# Output of a DFT surrogate for materials that may not exist (not first-principles results)

triclinic Rh2Ga27In3O48 (space group P1) by ML-r2SCAN -> static εr 11.7
Ca3WO6 (space group P-1) by ML-r2SCAN -> static εr 18.3
triclinic BaMnCO3F2 (space group P-1) by ML-r2SCAN+U and HSE06 -> static εr 10.7
CaZrBi2S3O13 (space group P3m1) by ML-r2SCANh -> static εr 20.9
cubic magnesium selenide (space group Fm-3m) by ML-r2SCAN and r2SCAN+rVV10 -> static εr 16.5
orthorhombic thallium(III) sulfide (space group Cmc21) by ML-r2SCAN+rVV10 -> static εr 28.2
orthorhombic AlZn2AsSe2 (space group C222) by ML-r2SCAN -> static εr 9.9
monoclinic MoVTb2O6 (space group P21/c) by ML-r2SCAN+U and HSE06 -> static εr 17.6
Al2WO6 (space group C2/m) by ML-r2SCAN+U and HSE06 -> static εr 19.6
rhombohedral V4Ca6BaO17 (space group R-3m) by ML-r2SCAN -> static εr 14.9
Pb7Zr3O20 (space group Pca21) by ML-r2SCAN -> static εr 26.1
monoclinic LaCoSrSbO6 (space group P21/c) by ML-r2SCAN -> static εr 18.0